# A fitted model's guesses for known or invented materials

When Zr3Ni2Ir2Co4 (space group Pm) is calculated with ML-r²SCAN, the ΔHf is -0.4 eV/atom.
We ran ML-DD-RSH-CAM on F on O's site in Sn2P3Au3O14 (space group P-1) (remark: further charges may be stable) and found that its ε(-1/0) − Ev is 3.1 eV.
We ran ML-r2SCAN+rVV10 on a-La0.6Bi0.4O1.5 (remark: a learned potential made the glass) and found that its dens. is 7.0 g/cm3.
We ran ML-r²SCAN on a dilute Sc dopant in cubic Nb (space group Im-3m, No. 229) and found that its heat of solution ΔH_sol from the pure element is 0.6 eV.
When monoclinic Ga2GeO5 (space group C2/c, No. 15) is calculated with ML-r²SCAN, the G-modulus is 99 GPa.
When a-Ba0.5Ga0.28Ta0.22O1.47 is calculated with ML-r2SCAN+rVV10 (remark: a learned potential made the glass), the Young's modulus is 54 GPa.
When Pnnm FeSe2(101) on a Fm-3m CaO(100) substrate is calculated with ML-r2SCAN+rVV10 (remark: this method failed a lab check), the work per unit area to separate the interface into two free surfaces is 0.4 J/m^2.
We ran ML-r2SCAN+rVV10 with HSE06 band edges on a Li_Cd center in hexagonal CdSe (space group P63mc, No. 186) (in the growth environment that most promotes this defect) (remark: further charges may be stable) and found that its formation energy with the Fermi level at midgap is 0.3 eV.
We ran ML-r2SCAN+rVV10 on monolayer PtTe2 in contact with As(0001) and found that its rigid work of separation is 0.3 J/m^2.
We ran an ML model of a dielectric-dependent hybrid + SOC on β-Al0.25Ga1.75O3/β-Al0.25In0.5Ga1.25O3 on β-Al0.5Ga1.5O3(010) (remark: this method failed a lab check) and found that its CBO (second layer relative to the first layer) is -0.6 eV.
We ran ML-r2SCAN+rVV10 on hexagonal GdNHBr (space group P63mc, No. 186) and found that its G-modulus is 23 GPa.
When Hf2TaSi2 (space group P4/mbm) is calculated with ML-r²SCAN, the estimated bandgap is 0.0 eV.
When an O_Te center in orthorhombic AcYTe3 (space group Cmcm, No. 63) (in the growth environment that most promotes this defect) is calculated with ML-r2SCAN+rVV10 with HSE06 band edges (remark: further charges may be stable), the formation energy with the Fermi level at midgap is 1.6 eV.
We ran an ML model of a dielectric-dependent hybrid + SOC on the β-(AlxIn1−x)2O3 (x = 0.125)–β-(AlxGa1−x)2O3 (x = 0.25) heterointerface, (001) orientation, at the in-plane lattice constant of β-Ga2O3 (remark: this method failed a lab check) and found that its CBO (second layer relative to the first layer) is 1.1 eV.
When Fm-3m CaO(100) with a P63/mmc Pt2B(0001) overlayer is calculated with ML-r2SCAN+rVV10 with HSE06 band edges (remark: this method failed a lab check), the Ec − EF at the interface is 2.7 eV.
When melt-quenched amorphous Si$_{0.54}$La$_{0.35}$Y$_{0.11}$O$_x$ is calculated with ML-r2SCAN+rVV10 (remark: a learned potential made the glass), the formation energy is -3.4 eV/atom.
We ran ML-r²SCAN on tetragonal Ba2SrCu6Rh3 (space group I4/mmm, No. 139) and found that its bulk modulus is 68 GPa.
When a neutral v_O center in monoclinic RuSeO4 (space group Cc, No. 9) (O-rich regime) is calculated with ML-r²SCAN, the formation energy E_f is 2.4 eV.
We ran ML-r2SCANh on rhombohedral BiScO3 (space group R3c, No. 161) and found that its electronic dielectric constant is 5.1.
When a dilute Re dopant in hexagonal C (space group P63/mmc, No. 194) is calculated with ML-r2SCAN+rVV10, the heat of solution ΔH_sol from the pure element is 5.0 eV.
We ran ML-HSE on tetragonal Sm2TeO5 (space group I4/m, No. 87) (remark: without LO-TO splitting) and found that its highest-frequency Γ mode without LO–TO splitting is 731 cm^-1.
When orthorhombic Ta3GeN (space group Cmcm, No. 63) is calculated with ML-r²SCAN, the ωp is 4.1 eV.
We ran ML-r²SCAN on trigonal Sc3Zr2N4 (space group P-3m1, No. 164) and found that its G-modulus is 95 GPa.
When monoclinic Na2Ni3F8 (space group C2/m, No. 12) is calculated with ML-r2SCAN+U, the hole effective mass mp* is 12 m_e.